Estimated by a model fitted to DFT

{"compound": "cubic barium stannate (110)/tetragonal silver indium sulfide (110) stack", "method": "ML-estimated r²SCAN+rVV10", "ideal work of separation [J m-2]": 1.35}
{"compound": "cubic yttrium dihydride (111)/monoclinic Co2Al9(101) stack", "method": "ML-estimated r²SCAN+rVV10", "ideal work of separation [J m-2]": 1.87}
{"compound": "cubic AuZn(110)/tetragonal cadmium tin arsenide (101) stack", "method": "ML-estimated r²SCAN+rVV10", "remark": "this method failed a lab check: work of separation", "ideal work of separation [J m-2]": 1.18}
{"compound": "tetragonal copper dialuminide (101)/rhombohedral Pd20Te7(01-12) stack", "method": "ML-estimated r²SCAN+rVV10", "ideal work of separation [J m-2]": 2.9}